| crystal | method | remark | mass per unit volume [g cm⁻³] |
|---|---|---|---|
| amorphous Ti49Ta27Nb24 oxide | ML-r2SCAN+rVV10 | a learned potential made the glass | 5.22 |
| amorphous 69.9HfO2–22.7Al2O3–7.4SiO2 (mol%) | ML-r2SCAN+rVV10 | a learned potential made the glass | 7.17 |
| a-Si5S61Se34 | ML-r2SCAN+rVV10 | a learned potential made the glass | 2.75 |
| amorphous 52.3B2O3–34.6Lu2O3–13.1TiO2 (mol%) | ML-r2SCAN+rVV10 | a learned potential made the glass | 5.34 |
| a-As11Sb4S66Ge19 | ML-r2SCAN+rVV10 | a learned potential made the glass | 2.88 |
| a-Ge54Sb33Te13 | ML-r2SCAN+rVV10 | a learned potential made the glass | 5.68 |
| a-Hf0.71Al0.19Zr0.1O1.531N0.249 | ML-r2SCAN+rVV10 | a learned potential made the glass | 8.34 |
| amorphous Al62Lu30Ga8 oxide | ML-r2SCAN+rVV10 | a learned potential made the glass | 5.42 |
| amorphous 59.1HfO2–33.3SnO2–7.5P2O5 (mol%) | ML-r2SCAN+rVV10 | a learned potential made the glass | 7.37 |
| amorphous 60B2O3–33Al2O3–7In2O3 (mol%) | ML-r2SCAN+rVV10 | a learned potential made the glass | 2.70 |
| amorphous 38PbO–31ZrO2–31TiO2 (mol%) | ML-r2SCAN+rVV10 | a learned potential made the glass | 6.23 |
| amorphous 50Ta2O5–25.4Sc2O3–17.5HfO2–7ZnO (mol%) | ML-r2SCAN+rVV10 | a learned potential made the glass | 7.11 |
| amorphous W49P26B25 oxynitride with 48% N | ML-r2SCAN+rVV10 | a learned potential made the glass | 6.03 |
| a-Zr0.6Ti0.4O1.687N0.209 | ML-r2SCAN+rVV10 | a learned potential made the glass | 4.98 |
| a-Al0.45Si0.33Zr0.22O1.403N0.248 | ML-r2SCAN+rVV10 | a learned potential made the glass | 3.50 |
| amorphous Nb46Zr38Mg16 oxide | ML-r2SCAN+rVV10 | a learned potential made the glass | 4.84 |
| Co65Fe11B21P3 amorphous alloy | ML-DFT-r2SCAN | a learned potential made the glass | 8.07 |
| amorphous Si63Al37 oxynitride with 73% N | ML-r2SCAN+rVV10 | a learned potential made the glass | 3.01 |
| Ta50Ti33B17 amorphous alloy | ML-DFT-r2SCAN | a learned potential made the glass | 11.32 |
| a-As14Ga10Hf6Se70 | ML-r2SCAN+rVV10 | a learned potential made the glass | 4.75 |
| a-Sb15Ge12Te73 | ML-r2SCAN+rVV10 | a learned potential made the glass | 5.69 |
| amorphous 50.4Al2O3–24.1BaO–15ZrO2–10.5SiO2 (mol%) | ML-r2SCAN+rVV10 | a learned potential made the glass | 3.73 |
| amorphous 71.6ZnO–13.6In2O3–9.1SnO2–5.7SiO2 (mol%) | ML-r2SCAN+rVV10 | a learned potential made the glass | 5.91 |
| amorphous 56.6SiO2–26.3B2O3–11.8WO3–5.3Al2O3 (mol%) | ML-r2SCAN+rVV10 | a learned potential made the glass | 2.60 |